bilayer V2O5 was studied in ML-r2SCAN+rVV10 (remark: this method failed a lab check), where its work of adhesion equals 0.43 J m⁻². bilayer HgS was studied in ML-r2SCAN+rVV10 (remark: this method failed a lab check), where its work of adhesion equals 0.40 J m⁻². bilayer AsOCl was studied in ML-r2SCAN+rVV10 (remark: this method failed a lab check), where its work of adhesion equals 0.21 J m⁻². Within ML-r2SCAN+rVV10, bilayer NbCoS4 (remark: this method failed a lab check) is found to have a work of adhesion of 0.35 J m⁻². Within ML-r2SCAN+rVV10, bilayer Ag2BrF(H2O) (remark: this method failed a lab check) is found to have a work of adhesion of 0.57 J m⁻². Within ML-r2SCAN+rVV10, bilayer V2PTe2 (remark: this method failed a lab check) is found to have a work of adhesion of 0.36 J m⁻². Within ML-r2SCAN+rVV10, bilayer HfBr3 (remark: this method failed a lab check) is found to have a work of adhesion of 0.21 J m⁻². Within ML-r2SCAN+rVV10, bilayer Bi2Te2S (remark: this method failed a lab check) is found to have a work of adhesion of 0.29 J m⁻².